Properties predicted by machine learning (not simulated directly):

compound; space group; system; theory; remark; result
amorphous Si84Mg16 oxynitride with 32% N; -; -; ML-r2SCAN; a learned potential made the glass; low-frequency dielectric constant 6.4
monoclinic Cs₂LaNdSe₄; P2/m, no. 10; V_Nd, defect formation energy minimized over growth conditions; ML-r2SCAN with HSE06 band edges; further charges may be stable; defect formation enthalpy with the Fermi energy at midgap 2.2 eV
triclinic C₁₂H₁₀Cl₂CsN₂O₄; P1̄, no. 2; -; ML-r2SCAN+rVV10; -; hole effective mass 10 m_0
orthorhombic BaMnUS₃; Cmcm, no. 63; -; ML-r2SCAN; without LO-TO splitting; highest optical phonon frequency at Γ 312 cm-1
melt-quenched amorphous hafnium tellurium oxynitride (Hf₀.₅₇Te₀.₄₃O₀.₉₁₈N₀.₇₂₁); -; -; ML-r2SCAN+rVV10; a learned potential made the glass; mass density (ρ) 7.8 g/cm^3
orthorhombic CsLaZnSe₃; Cmcm, no. 63; (021) facet, from the bulk band edges; ML-r2SCAN+rVV10; -; ionization energy 5.3 eV
monoclinic Yb(H₂PO₂)₃; C2/m, no. 12; (001) facet, from the bulk band edges; ML-r2SCAN+rVV10; -; ionization energy 6.3 eV
orthorhombic Y₅Mn₅InPd₂Rh₆; Cmcm, no. 63; (112) facet; ML-r2SCAN; -; carbon adsorption energy calculated with the r²SCAN functional 1.9 eV